AgCuLa₂S₄ in I4̄2m / ML-r²SCAN (remark: without LO-TO splitting) / highest phonon wavenumber at q = 0 (without LO–TO splitting): 301 cm^-1
Rb2Li2Cu2Te3 in I-4m2 / ML-HSE06+D3 / ΔHf: -0.84 eV/atom
Ag₄AuF in P4/mmm / ML-r²SCAN / bulk elastic modulus: 107 GPa
LiBaPd in P4/nmm / ML-r²SCAN / ΔHf: -0.41 eV/atom